These calculated values have been blurred a little, so none is exact

[approximate HSE06] zinc-blende InP, Sc_In with a neighbouring V_In [-3]: migration barrier (in all three dimensions) = 1.39 eV
[approximate r2SCAN] La2O3, Co on interstitial sites with charge +1, hexagonal, unpaired electrons: 2: migration barrier (within the (0 0 1) plane) = 0.8 eV
[approximate r2SCAN] HfO2, Ti atom at an interstitial site in the +2 charge state, monoclinic (remark: If the spin changes on the way, to 2 unpaired electrons, the barrier in r2SCAN could be as low as 2.66 eV; If the spin changes on the way, to 2 unpaired electrons, the barrier in HSE06 could be as low as 2.61 eV): kinetic barrier to long-range diffusion (along [1 0 1]) = 3.08 eV
[approximate r2SCAN] bulk 2H-WSe2, migration of the vanadium interstitial, doubly positive, unpaired electrons: 3 (remark: r2SCAN's barrier changed by -0.15 eV from the smaller supercell to the larger, so it may not be converged in the cell's size; In r2SCAN, at the lowest form or the saddle, the supercell's whole layers have slid past each other by 0.3 Å, which one atom in a real crystal can't cause, so the real barrier may differ): (0 0 1) in-plane migration barrier = 0.93 eV
[approximate HSE06] AlAs (F-43m), +1 state of interstitially diffusing Cr, zinc-blende, unpaired electrons: 5: migration energy (in all three dimensions) = 0.47 eV
[approximate r2SCAN] zinc-blende ZnSe, Cd(Zn) diffusing via V(Zn) carrying total charge -2: migration energy (in all three dimensions) = 2.05 eV
[approximate r2SCAN] TiSi2 (Fddd), vacancy-mediated As diffusion, C54, on Si's site, paired with a vacancy of Si: migration barrier (along [3 -1 0]) = 0.65 eV
[approximate r2SCAN] zinc-blende CdTe, P on interstitial sites in charge state +1 (remark: At the highest saddle the closed shell isn't the lowest electronic state): diffusion barrier (in all three dimensions) = 0.65 eV
[approximate r2SCAN] bixbyite Y2O3, Zn(Y) diffusing via V(Y), q = -4 (remark: The guest and the vacancy have formal charges of one sign, so they may repel, and be kept together only by the definition): migration enthalpy (in all three dimensions) = 2.2 eV
[approximate r2SCAN] SiO2, mobile interstitial Au, q = +1, α-quartz: energy barrier for diffusion (excluding formation) (along [0 0 1]) = 0.19 eV
[approximate r2SCAN] silicon, 0 state of interstitial W (remark: At the highest saddle the closed shell isn't the lowest electronic state; If the spin changes on the way, to 2 unpaired electrons, the barrier in r2SCAN could be as low as 2.33 eV; If the spin changes on the way, to 2 unpaired electrons, the barrier in HSE06 could be as low as 2.27 eV; If the spin changes on the way, to 4 unpaired electrons, the barrier in r2SCAN in the smaller cell could be as low as 2.49 eV): long-range migration barrier (in all three dimensions) = 2.86 eV
[approximate r2SCAN] zinc-blende GaP, +2 state of the Si interstitial: hopping barrier for long-range diffusion (in all three dimensions) = 0.82 eV
[approximate HSE06] MoS2 (P63/mmc), migration of interstitial zinc, bulk 2H, charge 0: migration barrier (within the (0 0 1) plane) = 1.16 eV
[approximate r2SCAN] MgO, Ca_Mg bound to a nearest-neighbour Mg vacancy carrying total charge -2, rock-salt: migration barrier (in all three dimensions) = 2.5 eV
[approximate r2SCAN] TiO2 (P42/mnm), S migration by the vacancy mechanism, rutile, on O's site, paired with a vacancy of O, charge +2: migration energy (within the (0 0 1) plane) = 1 eV
[approximate HSE06] GeO2 (P42/mnm), mobile interstitial B in the +3 charge state, rutile: energy barrier for diffusion (excluding formation) (along [0 0 1]) = 0.86 eV
[approximate r2SCAN] Si3N4 (P63/m), Ag migration by the interstitial mechanism, β-phase, charge +1: migration enthalpy (along [0 0 1]) = 0.16 eV
[approximate r2SCAN] BAs (F-43m), Ge migration by the interstitial mechanism, zinc-blende, charge 0: migration enthalpy (in all three dimensions) = 1.52 eV
[approximate hybrid DFT (HSE06)] zinc-blende ZnTe (F-43m), vanadium hopping between interstitial positions, charge state +2, unpaired electrons: 3 (remark: The search reached its limit of time before it had tried every likely hop, so a lower path is likelier than usual): migration energy (E_m) for three-dimensional transport = 1.2 eV
[approximate r2SCAN] germanium, N_i in the -1 charge state (remark: At the lowest form or the saddle a carrier is only weakly bound, and spreads over much of the supercell): migration barrier (in all three dimensions) = 0.47 eV
[approximate r2SCAN] 4H-SiC, Co atom at an interstitial site in charge state 0, unpaired electrons: 1: migration barrier (within the (0 0 1) plane) = 2.25 eV
[approximate r2SCAN meta-GGA] Ni (Fm-3m), Ni-vacancy-assisted migration of Ni-site vanadium, fcc: E_mig for 3D diffusion = 0.88 eV
[approximate HSE06] GaSb (F-43m), O in interstitial configuration [0], zinc-blende: kinetic barrier to long-range diffusion (in all three dimensions) = 1.55 eV
[approximate r2SCAN] bulk hexagonal BN, interstitial Sn atoms in the 0 charge state, unpaired electrons: 2: migration barrier (within the (0 0 1) plane) = 0.02 eV
[approximate r2SCAN] rhombohedral LiTaO3, interstitial Zn atoms with charge +2: long-range migration barrier (within the (0 0 1) plane) = 2.34 eV
[approximate r2SCAN] ZrSiO4 (I41/amd), Ru_int in charge state +1, zircon-type, unpaired electrons: 1 (remark: If the spin changes on the way, to 3 unpaired electrons, the barrier in r2SCAN could be as low as 1.00 eV; If the spin changes on the way, to 3 unpaired electrons, the barrier in HSE06 could be as low as 1.02 eV): migration enthalpy (at least along [0 0 1]) = 1.35 eV
[approximate HSE06] WS2, Si in interstitial configuration in the +2 charge state, bulk 2H (remark: r2SCAN's barrier changed by -0.11 eV from the smaller supercell to the larger, so it may not be converged in the cell's size): migration barrier (within the (0 0 1) plane) = 1.16 eV
[approximate r2SCAN] Al2O3 (C2/m), -3 state of Y_Al bound to a nearest-neighbour Al vacancy, θ-phase: hopping barrier for long-range diffusion (along [0 1 0]) = 3.31 eV
[approximate r2SCAN] HfSiO4, Au interstitial carrying total charge +1, zircon-type: kinetic barrier to long-range diffusion (along [0 0 1]) = 0.55 eV
[approximate r2SCAN] Si2N2O (Cmc21), migration of interstitial Ru, orthorhombic, charge +1, unpaired electrons: 3: diffusion barrier (along [0 0 1]) = 0.26 eV
[approximate r2SCAN] rhombohedral LaAlO3, Co in interstitial configuration with charge +1 (remark: At the highest saddle the closed shell isn't the lowest electronic state; If the spin changes on the way, to 2 unpaired electrons, the barrier in r2SCAN could be as low as 1.99 eV; If the spin changes on the way, to 2 unpaired electrons, the barrier in HSE06 could be as low as 1.74 eV): migration enthalpy (along [1 2 -1]) = 3.2 eV